The following values are all machine-learning estimates of the named functional's results, rather than calculations or measurements. Some random noise has been added.

ML-estimated hybrid DFT (HSE06) puts the binding energy (positive if they attract) (between neutral defects) for an Ag-on-W substitution next to a W monovacancy (Ag_{W}–V_{W}) in 2H-tungsten(IV) selenide (P6_3/mmc, hexagonal) at 0.3 eV.
The interstitial-to-cluster binding energy that ML-estimated hybrid DFT (HSE06) assigns to a single Nb interstitial held at a monovacancy with four Te substituted in its first shell in α-Ge (remark: all defects neutral) is 1.3 eV.
Using ML-estimated DFT (r2SCAN), we find that the work of separation for the interface between magnesium (0001) and scandium oxide (110) (bixbyite type) containing 1.2e15 O atoms per square centimetre (remark: not checked against measurements) is 1.4 J/m^2.
This section concerns tungsten (110) on dinickel silicide (210) (Co2Si type) with 12.1 atoms/nm² of N where the two meet (remark: not checked against measurements), whose relaxed film-substrate work of separation in ML-estimated DFT (r2SCAN) is 2.07 J/m^2.
For the relaxed work of adhesion for the titanium (0001)/tin dioxide (110) (rutile type) stack with 7.0 F atoms per square nanometre between the layers (remark: not checked against measurements), the ML-estimated DFT (r2SCAN) value is about 4.8 J/m^2.
For Te on Si's site next to interstitial Au in diamond cubic Si (Fd-3m), the pair binding energy for neutral pair from neutral constituents (positive if bound) expected from ML-estimated hybrid DFT (HSE06) is 1.1 eV.
The work of separation (relaxed separated slabs minus the joined interface, per unit area, with the impurity on its preferred side) for molybdenum (110)/lanthanum aluminate (10-10) (rhombohedral perovskite type) with Cl at an areal density of 8.6 nm^-2 between film and substrate (remark: this method failed a lab check: a work of adhesion's change between two substrates), according to ML-estimated r2SCAN+rVV10, is 0.5 J/m^2.
The ML-estimated DFT (r2SCAN) prediction for the segregation energy (best interface site versus semiconductor bulk, negative values favour pile-up) of a single Pt interstitial at the boundary between silicon (001) and a film of TiRh3 (remark: an idealized interface) is about -2.49 eV.
With the ML-estimated DFT (r2SCAN) functional, the interfacial segregation energy for a single Zn atom replacing Ge at the La3Se4 (relaxed from COD 1537932)/germanium (001) interface (remark: an idealized interface) works out to -1.1 eV.
Estimated dopant segregation energy (best interface site relative to the semiconductor interior, negative if the interface is preferred) for Co at an interstitial site at the TiCu2Al/silicon (110) interface (remark: an idealized interface) (ML-estimated DFT (r2SCAN)): -2.38 eV.
According to ML-estimated DFT (r2SCAN), the relaxed separation work for the iridium (111)/B-terminated vanadium diboride (0001) (aluminium diboride type) stack with an amount of O equivalent to 2/3 ML between the layers (remark: not checked against measurements) equals 0.3 J/m^2.
What does ML-estimated hybrid DFT (HSE06) give for the E_b (neutral defects, positive means attraction) of a Cl_i-Zn_Si pair in Si? 1.36 eV.
Property: pair binding energy (neutral defects, positive if bound); system: the Te-Pd pair (Te_{O}–Pdᵢ) in monoclinic zirconia; ML-estimated hybrid DFT (HSE06) value: about 0.7 eV.
